# Properties predicted by machine learning for materials that may not exist

Cu3P2O8 (P-1, No. 2), at 300 K
functional: ML-DFT-r2SCAN
phonon thermal diffusivity Dph: 2.27 mm²/s

Co2SnPo5 (C2/m, No. 12)
functional: ML-r2SCAN+rVV10
net magnetic moment μ: 0.001 Bohr magnetons per atom